Estimated by a model fitted to DFT

Pm-3m NbIr3(110) on Cmcm Pd3Te2(010) / ML-r2SCAN+rVV10 / W_sep: 3.62 J/m^2
P-3m1 La2O3(0001) on Fm-3m BaSe(100) / ML-r2SCAN+rVV10 / W_sep: 0.63 J/m^2
Pnma TiB(001) on R-3m CuCrO2(1-102) / ML-r2SCAN+rVV10 (remark: this method failed a lab check: work of separation) / W_sep: 3.26 J/m^2
HfN(001)–La(111) interface / ML-r2SCAN+rVV10 (remark: this method has passed no lab check, and failed one on pairs that react) / W_sep: 2.28 J/m^2